Estimated by a model fitted to DFT

ML-predicted HSE06 predicts that a complex of one H atom in an interstitial position and an interstitial Zn atom at nearest-neighbour separation in wurtzite ZnO has a binding energy of the pair in charge state +1 of -0.23 eV. surrogate HSE06 predicts that F on N's site next to interstitial Li in wurtzite GaN (P63mc) (remark: shallow levels aren't counted) has a position of the +3/+1 level above the VBM of 1.96 eV.